A fitted model's guesses for real and hypothetical materials (not calculations)

ML-r²SCAN run on Ba2SrZn3F12 (C2/m) finished: predicted gap slope with log volume = -2.5 eV
ML-r²SCAN run on Zr3Pd5 (C2/m) finished: elastic constant (C44) = 53 GPa
ML-r2SCAN+rVV10 and r2SCAN run on Ca5Se4S (Immm) finished: mean longitudinal polar phonon = 35 meV
ML-r2SCANh run on Ge2Sb2Te4S (P-1) finished: predicted least direct gap = 0.9 eV
ML-r²SCAN run on PtCuSb (P4/nmm) finished: absorption of a small sphere in water (700 to 1350 nm) = 4.4 μm²/μm³
ML-r²SCAN run on SrAg2Sb2 (I4/mmm) finished: colour CIELAB (L*) = 72
ML-r2SCAN with spin–orbit coupling run on BaAgTeF (P4/mmm) finished: conduction spin splitting coefficient α = 0.000 eV Å
ML-r²SCAN run on Ba2LaGaO5 (P-3m1) finished: electron polaron mass = 1.0 m_e
ML-r²SCAN run on ScNiPt (P-62m) finished: permittivity at 633 nm (ε2) = 24
ML-r2SCAN+rVV10 run on ZnVSb2 (I-42d) finished: resistivity times mean free path = 65 ×10⁻¹⁶ Ω m²
ML-r²SCAN run on Fe3Ni4Ge (Pmmm) finished: reflectance (633 nm) = 61 %
ML-r²SCAN run on Sc2Ta11Al4SnPd5 (Ima2) finished: interband ε2 (0.75 eV) = 55
ML-r²SCAN run on Hf (P63/mmc), neutral single vacancy (VHf), Hf-rich finished: unrelaxed formation energy = 2.7 eV
ML-HSE06 run on SrCaMgTeO6 (Pc) finished: predicted least direct gap = 5.0 eV
ML-r2SCAN and HSE06 run on NaO3 (Imm2) finished: largest thickness coupling k2 = 7.5 %
ML-r²SCAN run on Mg2Sb2O7 (Imma) finished: electron Frohlich coupling = 1.9
ML-r²SCAN run on Y32GaAg7Pd4 (Pmmn) finished: reflectance (450 nm) = 49 %
ML-r²SCAN run on CdMnPt2 (P4/mmm) finished: states at Fermi level with spin-orbit coupling = 0.25 per eV per atom
ML-r2SCAN+U run on BaRa2Y2UO9(-111) surface (P-1) finished: predicted gap at face = 1.8 eV
ML-r²SCAN run on Ag2ZnF4 (I4/mmm) finished: isochoric specific heat at 298 K = 0.45 J/(g K)
ML-r2SCAN+rVV10 and r2SCAN run on Al2SbAs (P-4m2) finished: largest shear thickness coupling k2 = 0 %
ML-r2SCAN+rVV10 run on CuCoSnS4 (Imma) finished: mean sound speed = 3.5 km/s
ML-r2SCAN+rVV10 run on BaMgZn9In4Te14Se2 (P21) finished: hole mass (along c) = 1.6 m_e
ML-r²SCAN run on ZrNb2Sn5 (P4/mmm) finished: resistivity times mean free path along best axis = 21 ×10⁻¹⁶ Ω m²